ML-r2SCAN+rVV10 gives Tl₂CeBr₆ (space group R-3) a mean electron mass of 41 m_e.

ML-HSE06 with spin-orbit coupling where it matters, over all directions gives CaWO₄ (space group I4₁/amd) (carriers: electrons) a mean electron mass of 1.10 m_e.

ML-r2SCAN+rVV10 gives B2As (space group C2/m) a mean electron mass of 0.46 m_e.

ML-r2SCAN predicts that K2Al2Sb2O9 (space group P-3c1) has a mean electron mass of 0.48 m_e.

ML-r2SCAN+rVV10 predicts that C₁₃H₁₄Cl₂N₂Zn (space group P2₁/m) has a mean electron mass of 5.9 m_e.

ML-r2SCAN+U predicts that Eu₃FeCo₂O₉ (space group Pnma) has a mean electron mass of 11.7 m_e.

ML-r2SCAN predicts that GeF₄ (space group Cmce) has a mean electron mass of 0.65 m_e.

ML-r2SCAN gives Sc₂InN₃ (space group Cmc2₁) a mean electron mass of 0.49 m_e.

ML-r2SCAN gives Ag₃Sc(AsO₄)₂ (space group C2/m) a mean electron mass of 0.40 m_e.

ML-r2SCAN+U gives ZnSnMo2O6 (space group R3) a mean electron mass of 0.36 m_e.

ML-r2SCAN+U predicts that Sr₈MgCa₆O₂₀ (space group P1) has a mean electron mass of 2.32 m_e.

ML-r2SCAN predicts that RbLaF₄ (space group Pnma) has a mean electron mass of 26.2 m_e.

ML-r2SCAN+rVV10 gives Al₅As₃S₃ (space group Pna2₁) a mean electron mass of 0.42 m_e.

ML-r2SCAN+rVV10 gives Tl₂MnBr₄ (space group P2₁/m) a mean electron mass of 0.67 m_e.

ML-r2SCAN+rVV10 gives K2BiScSe4 (space group P2/m) a mean electron mass of 0.61 m_e.

ML-r2SCAN+rVV10 predicts that C₁₂H₂₁VO₄ (space group P1) has a mean electron mass of 29 m_e.